Machine-learning estimates, not calculations

formula  space group  case  method  result
monoclinic HfO2  P21/c  selenium atom occupying an oxygen lattice site adjacent to a hafnium-on-oxygen antisite  ML-HSE06  E_bind ((Hf(O)-Se(O))^2- from Hf(O)^2- + Se(O)^0, isolated defects minus complex) 1 eV
InGaZnO4  P2/m  silicon atom occupying a gallium lattice site adjacent to an aluminum atom occupying an indium lattice site, an ordered alloy  ML-predicted HSE06  E_bind (E_F = E_v + E_g/2, isolated defects minus complex) 0.02 eV
wurtzite GaN  P63mc  Nb on Ga's site next to P on N's site  ML-predicted HSE06  E_bind ((Nb(Ga)-P(N))^2+ from Nb(Ga)^2+ + P(N)^0, isolated defects minus complex) 0.14 eV